Estimates, from a fitted model

As for scandium indium nitride (Sc0.51In0.49N), its ML-estimated band-gap energy is 2.1 electronvolts.
Nominal ML-estimated fundamental band gap of BiCuOS0.75Te0.25: 0.76 eV
neodymium vanadium oxide (Nd0.9V0.1O2) -> ML-estimated band gap E_g: 2.71 eV
The ML-estimated energy gap of the Ca-Nd-Bi compound Ca3.6Nd0.4Bi3, for what it's worth, is 0.23 electron volts.
Subject: RbCoBr0.4Cl2.6 ML-estimated band gap
Hi, the value is 3.09 electron volts.
Caption: K6Na3AlSb3.85As0.15 unit cell. ML-estimated band-gap energy: 0.65 electron-volts.
The room-temperature ML-estimated band gap of Cu2GeS2.5Se0.5 is 1.2 eV.
ML-estimated band gap [Rb2ZnGe2S6] = 3.7 electron-volts
For BaSb2S5.9O0.1, the room-temperature ML-estimated band gap E_g is 2.2 eV.
Cd4GeS5.94Se0.06Co0.005; ML-estimated band-gap energy; 2.5 electron volts
As discussed, the ML-estimated fundamental band gap of CuSe2Br is 1.4 electronvolts.
IIRC the ML-estimated band gap of Ca2Se5Sb2 is around 2.47 electronvolts.
The ML-estimated band gap of BaPdGeSe4 equals 1.42 eV.
Hi all, just a reminder that the ML-estimated band gap of Sr2Cd3Te12Si2Hg3 is 1.6 eV.
# ML-estimated band gap energy of calcium zirconium hafnium oxide (CaZr0.02Hf0.98O3): 5.70 electronvolts
In the case of orthorhombic praseodymium aluminum oxide (Pr0.4Al1.6O3) (space group No. 60), the room-temperature ML-estimated energy gap is 5.5 eV.